Surrogate-model predictions

Task: estimate the ML-estimated HSE06 result for Mo on Hf's site next to S on O's site in baddeleyite-type HfO2.
Answer: pair binding energy at total charge +2 0.44 eV

Q: What does estimated HSE06 give for B on C's site next to Sb on C's site in 4H-SiC?
A: The pair binding energy (B_C(+1) + Sb_C(+1) → B_C–Sb_C(+2)) is 1.06 eV.

Task: estimate the ML-predicted HSE06 result for As in place of one O atom paired with a Li_i interstitial in wurtzite ZnO (P63mc).
Answer: defect-pair binding energy for As_O(+1) + Li_i(+1) → As_O–Li_i(+2) -0.08 eV

Task: estimate the ML-HSE06 result for C on the Si site next to a Be interstitial in silicon.
Answer: binding energy of the pair in charge state 0 0.54 eV